| formula | symmetry | functional | total (electronic + ionic) dielectric constant |
|---|---|---|---|
| AuV3O9 | #15 | ML-PBE0 | 8 |
| Sr2HgWO6 | #146 | ML-DFT (r2SCAN) | 26 |
| Ba2V2O7 | #12 | ML-DFT (r2SCAN) | 9 |
| MnFe2Ti3(PO4)6 | P1 | ML-r²SCAN+U and HSE06 | 11 |
| Tb2Sn2O7 | #227 | ML-r²SCANh | 17 |
| Pb3(SbO4)2 | #15 | ML-DFT (r2SCAN) | 21 |
| TlZnScS3 | Pna21 | ML-r²SCAN and r²SCAN+rVV10 | 22 |
| Ba3Be4Ge4B4O21 | #31 | ML-DFT (r2SCAN) | 9 |
| GaGe11F24 | #1 | ML-DFT (r2SCAN) | 17 |
| BaSrTaAlO6 | #5 | ML-DFT (r2SCAN) | 26 |
| YGaIrO6 | #163 | ML-r²SCAN and HSE06 | 21 |
| Ba5Si2N6 | #15 | ML-DFT (r2SCAN) | 24 |